Wherever a method is named below, the value is a machine-learned estimate of what it would give, not a calculation or measurement. Some random noise has been added.

Applied to the 1NN complex of an interstitial Ni atom with Se occupying one O site in wurtzite BeO, ML-HSE06 gives the neutral-pair binding energy (positive when the pair is more stable than its separate neutral parts) as 1.2 eV.
The ML-HSE06 prediction for the neutral-pair binding energy (positive when the pair is more stable than its separate neutral parts) of Al on the In sublattice directly beside the Ba-on-Zn substitution in InGaZnO4 is 0.8 eV.
Within ML-HSE06, the binding energy (neutral pair relative to its separate neutral parts, positive if bound) for a single Co atom replacing Hf and the vanadium interstitial on neighbouring sites in monoclinic HfO2 comes to about 6.7 eV.
For reference, the ML-HSE06 binding energy (cost of moving the two defects far apart, all species neutral) for tetragonal SrTiO3 in which a vacancy left by a missing Sr atom has captured one Mn atom in an interstitial position is about 4.92 eV.
With exchange and correlation described by ML-HSE06, the pair stabilization energy (energy saved by combining two neutral defects into a neutral complex) for one Cl atom in place of a host O atom paired with Ni at an interstitial site at nearest-neighbour distance in anatase TiO2 is -0.4 eV.
For HfO2 (Pca21) containing Zr substituting for Hf and Au substituting for Hf as nearest neighbours, the neutral binding energy (referenced to the two isolated neutral defects, positive if pairing is favoured) at the ML-HSE06 level of theory is 0.5 eV.
Method: ML-HSE06; property: neutral binding energy (referenced to the two isolated neutral defects, positive if pairing is favoured); structure: a defect pair in θ-Al2O3 with the Ag interstitial next to F occupying one O site; value: 0.4 eV.
At the ML-HSE06 level, the defect binding energy (pair and separate parts all uncharged, positive means bound) for one Al atom in place of a host Ge atom and the In_Ge substitutional defect on neighbouring sites in rutile GeO2 is 0.4 eV.
The table lists the ML-HSE06 defect-pair binding energy (all species neutral, positive for attraction) for an extra Ni atom between lattice sites in the first coordination shell of the P-on-O substitution in Ga2O3 (C2/m) as 2.01 eV.
For one Ti atom in an interstitial position captured by a vacancy left by a missing Ga atom in In0.5Ga0.5As, with In and Ga in alternate (001) planes (the real alloy is mostly random), the pair stabilization energy (energy saved by combining two neutral defects into a neutral complex) expected from ML-HSE06 is 3.7 eV.
ML-HSE06 predicts the binding energy (drop in energy from two distant neutral defects to one neutral pair) for Sb substituting for Se paired with a single S atom replacing Se at nearest-neighbour distance in monolayer MoSe2 to be 0.5 eV.
ML-HSE06 defect-pair binding energy for one Cr atom in an interstitial position and the Br-on-O substitution side by side in rutile TiO2 (remark: all defects neutral): -0.2 eV.
When a complex of a vacancy left by a missing Si atom and a single Fe interstitial at nearest-neighbour separation in β-Si3N4 is treated with ML-HSE06, the defect binding energy (pair and separate parts all uncharged, positive means bound) is about 9.24 eV.
